Formula & Symmetry & System & Theory & Electron affinity [eV] \\
\hline
monoclinic C$_2$H$_7$FeO$_8$P (010) surface & P2$_1$/c, No. 14 & from the bulk band edges & ML-HSE06 & 1.2 \\